{"formula": "Dy6Pd6Pt20Sb4Zn3", "sg": "P2/m, No. 10", "xc": "ML-DFT-r2SCAN", "interband ε2 (0.5 eV)": 76}